Estimates for ideal, clean interfaces

formula, theory, remark, ideal work of separation [J m-2]
In(101)/LaCu2(0001) junction, estimated r2SCAN+rVV10, -, 2.05
β-NaFeO2-type LiGaO2(010)/Cr(110) interface, estimated r2SCAN+rVV10, this method failed a lab check: a work of adhesion's change between two substrates, 2.25